Machine-learning estimates, not calculations

Calculations on tetragonal Cu2CdSnS4(001) with a cubic Co2MnAl(100) overlayer with ML-predicted r2SCAN+rVV10 (remark: this method failed a lab check: work of separation) yield an ideal work of separation of 2.2 J/m2.

Calculations on R-3 ZnPdF6(0001) on R-3c Ga2O3(0001) with ML-predicted r2SCAN+rVV10 yield an ideal work of separation of 1.5 J/m2.

With ML-predicted r2SCAN+rVV10, we obtain for Cu3Au(111) bonded to W2B(101) (CuAl2 type) (remark: this method has passed no lab check, and failed one on pairs that react) an ideal work of separation of 3.8 J/m2.

With ML-predicted r2SCAN+rVV10, we obtain for cubic LiZnP(110) with a cubic HfIr3(100) overlayer (remark: this method failed a lab check: work of separation) an ideal work of separation of 3.7 J/m2.

Calculations on Ni(111) on PtSi(111) (MnP structure) with ML-predicted r2SCAN+rVV10 (remark: this method has passed no lab check, and failed one on pairs that react) yield an ideal work of separation of 3.5 J/m2.

With ML-predicted r2SCAN+rVV10, we obtain for cubic ScF3(110) with a hexagonal NbGe2(10-10) overlayer (remark: this method failed a lab check: work of separation) an ideal work of separation of 0.9 J/m2.

With ML-predicted r2SCAN+rVV10, we obtain for orthorhombic BaCeO3(001) with a tetragonal CuInTe2(110) overlayer an ideal work of separation of 1 J/m2.

Calculations on tetragonal ZrH2(112) with a cubic La(110) overlayer with ML-predicted r2SCAN+rVV10 yield an ideal work of separation of 2.1 J/m2.

With ML-predicted r2SCAN+rVV10, we obtain for Im-3m Mo(110) on Ccce AuSn4(010) an ideal work of separation of 2.9 J/m2.

With ML-predicted r2SCAN+rVV10, we obtain for orthorhombic FeP2(010) with an orthorhombic Ru4Si3(001) overlayer (remark: this method failed a lab check: work of separation) an ideal work of separation of 3.3 J/m2.

With ML-predicted r2SCAN+rVV10, we obtain for Ru(0001) bonded to B-terminated YB2(0001) (aluminium diboride type) (remark: this method has passed no lab check, and failed one on pairs that react) an ideal work of separation of 6 J/m2.

With ML-predicted r2SCAN+rVV10, we obtain for tetragonal La2BiO2(103) with a W(110) [Im-3m] overlayer an ideal work of separation of 1.9 J/m2.

Calculations on tetragonal ZnSnP2(110) with a tetragonal ZnF2(100) overlayer with ML-predicted r2SCAN+rVV10 yield an ideal work of separation of 0.8 J/m2.

With ML-predicted r2SCAN+rVV10, we obtain for cubic CaO(100) with an orthorhombic Ag2O3(010) overlayer an ideal work of separation of 1.9 J/m2.

Calculations on rhombohedral NiS(11-20) with an orthorhombic Cu3Sn(001) overlayer with ML-predicted r2SCAN+rVV10 yield an ideal work of separation of 1.4 J/m2.

With ML-predicted r2SCAN+rVV10, we obtain for orthorhombic CaNb2O4(011) with a cubic Cu(111) overlayer (remark: this method failed a lab check: work of separation) an ideal work of separation of 1.7 J/m2.